Neural-network predictions for real and hypothetical materials (not simulated directly).

ML-HSE06 + SOC run on MgS0.3125Se0.6875/In0.25Al0.6875Ga0.0625As0.9375P0.0625 on GaAs(001) (remark: this method failed a lab check) finished: electron barrier from the first layer into the second = -0.1 eV
ML-HSE06 + SOC run on GaAs–Ge0.28125Si0.71875 heterointerface on GaAs(110) (remark: this method failed a lab check) finished: electron barrier from the first layer into the second = -0.3 eV
ML-HSE06 + SOC run on GaSb0.8125As0.1875–Al0.5625Ga0.4375As0.375Sb0.625 heterointerface on AlAs0.25Sb0.75(001) (remark: this method failed a lab check) finished: electron barrier from the first layer into the second = 0.4 eV
ML-HSE06 + SOC run on Cd0.6875Zn0.3125Se–In0.1875Al0.8125P0.875Sb0.125 heterointerface on Ge(110) (remark: this method failed a lab check) finished: electron barrier from the first layer into the second = 0.5 eV
ML-HSE06 + SOC run on Al0.25Ga0.75As0.875P0.125–In0.3125Ga0.6875As0.3125P0.6875 heterointerface on GaAs(001) (remark: this method failed a lab check) finished: electron barrier from the first layer into the second = -0.2 eV
ML-HSE06 + SOC run on Al0.8125In0.1875Sb–Cd0.875Hg0.125Te heterointerface on Cd0.3125Mg0.6875S0.1875Te0.8125(001) (remark: this method failed a lab check) finished: electron barrier from the first layer into the second = -0.7 eV
ML-HSE06 + SOC run on In0.5625Al0.3125Ga0.125As–GaSb0.875P0.125 heterointerface on InP(001) (remark: this method failed a lab check) finished: electron barrier from the first layer into the second = 0.6 eV
ML-HSE06 + SOC run on Al0.125Ga0.875As0.5625Sb0.4375/Al0.3125Ga0.6875Sb on InAs(001) (remark: this method failed a lab check) finished: electron barrier from the first layer into the second = 0.6 eV
ML-HSE06 + SOC run on GaAs–Al0.5Ga0.5As0.4375Sb0.5625 heterointerface on Hg0.5Mg0.5Se(110) (remark: this method failed a lab check) finished: electron barrier from the first layer into the second = 0.9 eV
ML-HSE06 + SOC run on Si0.75Ge0.25/In0.75Al0.25As on Si0.9375Ge0.0625(001) (remark: this method failed a lab check) finished: electron barrier from the first layer into the second = 0.0 eV
ML-HSE06 + SOC run on In0.1875Al0.75Ga0.0625N–Ga0.1875Al0.8125N heterointerface on AlN(0001) (remark: this method failed a lab check) finished: electron barrier from the first layer into the second = 0.9 eV
ML-HSE06 + SOC run on Ga0.125In0.875As–Al0.25In0.75P heterointerface on InAs0.6875P0.3125(110) (remark: this method failed a lab check) finished: electron barrier from the first layer into the second = 0.5 eV
ML-HSE06 + SOC run on In0.25Al0.4375Ga0.3125N–GaN heterointerface on In0.3125Ga0.6875N(0001) (remark: this method failed a lab check) finished: electron barrier from the first layer into the second = 0.0 eV
ML-HSE06 + SOC run on AlSb0.5625As0.4375–InP heterointerface on AlAs(001) (remark: this method failed a lab check) finished: electron barrier from the first layer into the second = -0.3 eV
ML-HSE06 + SOC run on GaSb0.4375As0.5625–In0.25Al0.75As0.75Sb0.25 heterointerface on GaAs(110) (remark: this method failed a lab check) finished: electron barrier from the first layer into the second = -0.1 eV
ML-HSE06 + SOC run on InP0.6875As0.3125–Al0.3125In0.6875Sb heterointerface on InP(110) (remark: this method failed a lab check) finished: electron barrier from the first layer into the second = 0.4 eV
ML-HSE06 + SOC run on InP0.75As0.25–Al0.0625Ga0.9375As0.875P0.125 heterointerface on GaAs0.875Sb0.125(001) (remark: this method failed a lab check) finished: electron barrier from the first layer into the second = 0.3 eV
ML-HSE06 + SOC run on Al0.3125Ga0.6875Sb/In0.25Al0.75Sb on AlSb(001) (remark: this method failed a lab check) finished: electron barrier from the first layer into the second = 0.3 eV
ML-HSE06 + SOC run on In0.3125Ga0.6875As0.8125Sb0.1875–Al0.8125In0.1875As heterointerface on GaAs(110) (remark: this method failed a lab check) finished: electron barrier from the first layer into the second = 0.3 eV
ML-HSE06 + SOC run on Zn0.75Cd0.25O–In0.25Al0.6875Ga0.0625N heterointerface on Al0.375Ga0.625N(0001) (remark: this method failed a lab check) finished: electron barrier from the first layer into the second = 1.0 eV
ML-HSE06 + SOC run on Zn0.125Cd0.875S0.25Se0.75–In0.25Al0.75As0.1875Sb0.8125 heterointerface on InAs0.9375Sb0.0625(110) (remark: this method failed a lab check) finished: electron barrier from the first layer into the second = 1.2 eV
ML-HSE06 + SOC run on In0.625Al0.3125Ga0.0625As0.75P0.25/Al0.5625Ga0.4375As0.4375Sb0.5625 on GaAs(001) (remark: this method failed a lab check) finished: electron barrier from the first layer into the second = 0.3 eV
ML-HSE06 + SOC run on InP–In0.8125Al0.1875As0.6875Sb0.3125 heterointerface on GaSb(001) (remark: this method failed a lab check) finished: electron barrier from the first layer into the second = -0.1 eV
ML-HSE06 + SOC run on Al0.3125Ga0.6875As0.875P0.125–Ga0.25In0.75P heterointerface on GaSb(001) (remark: this method failed a lab check) finished: electron barrier from the first layer into the second = 0.0 eV